About these data: all values are estimated by a machine-learned model of the named method and are neither calculated nor measured. Some random noise has been added.

In the case of WGe2 on Si(110) with a substitutional Ge atom at the interface (remark: an idealized interface), the dopant segregation energy (best interface site relative to the semiconductor interior, negative if the interface is preferred) from ML-predicted r2SCAN is 0.1 eV.
If ML-predicted r2SCAN is used for Zn substituting for Ge at the interface of Ru2Si on Ge(110) (remark: an idealized interface), the resulting dopant segregation energy (best interface site relative to the semiconductor interior, negative if the interface is preferred) is about -1.33 eV.
What does ML-predicted r2SCAN give for the interfacial dopant segregation energy of N at an interstitial site at the interface of TiSi2 on SiGe(110) (remark: an idealized interface)? -2.4 eV.
The value we adopt for the ML-predicted r2SCAN segregation energy (negative when the best interface site is more stable than a site inside the semiconductor) of interstitial Ti at the interface of Si(111) with an overlayer of PtGa2 (remark: an idealized interface) is -1.53 eV.
The segregation energy for interstitial Cu at an interface site in the Er5Si3 (Mn5Si3 type)/Si(111) stack (remark: an idealized interface), according to ML-predicted r2SCAN, is -2.4 eV.
